Estimates, from a fitted model

For cubic ZrBPd$_{3}$ [#221], the room-temperature ML-estimated lattice constant a is 4.065 ångströms.
For cubic Fe$_{2}$AlTa [#225], the room-temperature ML-estimated lattice constant a is 6.235 ångströms.
For tetragonal GaTiSbO$_{6}$ [#136], the room-temperature ML-estimated lattice constant a is 6.297 ångströms.
For Mg0.59Cd0.41CO3 [R-3c], the room-temperature ML-estimated lattice constant a is 4.816 ångströms.
For Ge2.14Sb1.996Te4.3607Ti0.2783Pb0.225 [P-3m1], the room-temperature ML-estimated lattice constant a is 4.462 ångströms.
For hexagonal TaSrSe$_{2}$ [#187], the room-temperature ML-estimated lattice constant a is 4.336 ångströms.